Learned estimates of DFT results

According to ML-r2SCAN, B4 Mn1 (Pnnm) (remark: without LO-TO splitting) has a highest phonon wavenumber at q = 0 (without LO–TO splitting) of 983 cm^-1.
According to ML-r2SCAN, the (10-11) surface plane of Ga2 Pt1 Te7 V2 (P6<sub>3</sub>/mmc) (from the bulk band edges) has a valence band maximum below the vacuum level of 4.93 eV.
At the ML model of a dielectric-dependent hybrid + spin-orbit coupling level, a SrHf<sub>0.25</sub>Zr<sub>0.75</sub>O<sub>3</sub>/barium zirconate heterostructure (substrate: La<sub>0.5</sub>Bi<sub>0.5</sub>In<sub>0.5</sub>Y<sub>0.5</sub>O<sub>3</sub>(001)) (remark: this method failed a lab check) shows a VBO (SrZr<sub>0.75</sub>Hf<sub>0.25</sub>O<sub>3</sub> relative to BaZrO<sub>3</sub>) of -0.13 eV.
At the ML-r2SCAN level, Rh1 Sc3 Si3 (Cmm2) shows a shear modulus μ of 72 GPa.